Rough figures, taken from calculations and perturbed at random.

If approximate hybrid DFT (HSE06) is used for diffusion of the B_Si-Vac_Si complex in diamond-cubic Si (net charge 0, unpaired electrons: 1), the resulting 3D migration barrier is about 2.63 eV.
With exchange and correlation described by approximate DFT (r2SCAN), the Gibbs energy of GB segregation for Mn in the Co matrix (T = 400 K) is -0.37 eV.
[approximate hybrid DFT (HSE06)] The 3D migration barrier for diffusion of the S_O-Vac_O complex in anatase TiO2 (doubly positive) is 2.0 eV.
We consider Mn on Ga's site next to P on N's site in wurtzite GaN (P63mc), for which the approximate DFT (r2SCAN) (0/-) thermodynamic transition level above the valence band edge is 2.10 eV.
Question: For tellurium occupying the arsenic site at the boundary between the In0.25Ga0.75As layer and the underlying GaAs(001) (sheet concentration of 1.56×10¹⁴ atoms/cm²), what is the energy to transfer the dopant from the GaAs interior to the interface in approximate DFT (r2SCAN)? Answer: 0.0 eV.
Approximate hybrid DFT (HSE06) (+/0) thermodynamic transition level below the conduction band edge for the copper-fluorine pair (Cu_Zn–F_O) in wurtzite ZnO: about 0.71 eV.
Within approximate DFT (r2SCAN), the ΔE relative to the closest pair (lowest found, q = -1, d = 3.61 Å) for the gallium-silicon pair (Ga_Si–Si_C) in 4H-SiC (P6_3mc) (remark: Ga_Si–Si_C can rearrange into a lower defect) comes to about -0.1 eV.
The E_c(CaMg2N2) - E_c(ZnWO4) obtained with approximate r²SCAN+rVV10 with HSE06 band edges for a film of CaMg2N2 (10-11) [P-3m1] on ZnWO4 (010) [P2/c] is 1.76 eV.
In the approximate hybrid DFT (HSE06) description of the nitrogen-zinc pair (N_O–Zn_Al) in α-Al2O3 (R-3c), the binding energy (energy released on pairing) for neutral pair from neutral constituents is about 1.26 eV.
